Surrogate-model predictions

Task: estimate the ML-estimated HSE06 result for one Ti atom in place of a host Si atom as a nearest neighbour of a single Mn interstitial in 4H-SiC (P63mc).
Answer: binding energy of the complex formed via Ti_Si(0) + Mn_i(+1) → Ti_Si–Mn_i(+1) 0.79 eV

Task: estimate the surrogate HSE06 result for a Co_i interstitial beside a vacant Ge site in germanium.
Answer: binding energy for all-neutral constituents 1.84 eV

Q: What does estimated HSE06 give for the nearest-neighbour configuration of Ag at a site normally held by Hf and an extra F atom between lattice sites in monoclinic HfO2?
A: The binding energy at E_F = mid-gap is -0.09 eV.

Q: What does ML-estimated HSE06 give for B on Ga's site next to B on Ga's site in wurtzite GaN?
A: The neutral-state association energy is -0.05 eV.

Task: estimate the estimated HSE06 result for Ge on Mo's site next to Re on Mo's site in 2H-MoS2 (P63/mmc).
Answer: fixed-charge binding energy (q = -1) 0.81 eV

Task: estimate the estimated HSE06 result for As on Si's site next to interstitial Na in alpha-quartz SiO2.
Answer: equilibrium binding energy at the conduction band's bottom 0.82 eV

Q: What does estimated HSE06 give for C substituting for O next to a single Ba atom replacing La in hexagonal La2O3?
A: The energy gain upon Ba_La(-1) + C_O(-1) → Ba_La–C_O(-2) is -0.16 eV.

Task: estimate the ML-predicted HSE06 result for the Br_O-Zn_Cu complex in cuprite Cu2O.
Answer: binding energy in the neutral charge state 1.43 eV